Estimated by a model fitted to DFT

{"formula": "I-43m Pd16S7(110) on P4/nmm LaCuOSe(100)", "xc": "ML-estimated r²SCAN+rVV10", "remark": "this method failed a lab check: work of separation", "W_sep [J m⁻²]": 1.6}
{"formula": "NiSb (0001)/IrGe (001) interface", "xc": "ML-estimated r²SCAN+rVV10", "W_sep [J m⁻²]": 3}
{"formula": "hexagonal BN (0001)/InP (111)A interface", "xc": "ML-estimated r²SCAN+rVV10", "W_sep [J m⁻²]": 0.3}
{"formula": "K (111)/Si (111) interface", "xc": "ML-estimated r²SCAN+rVV10", "remark": "this method failed a lab check: work of separation", "W_sep [J m⁻²]": 1.4}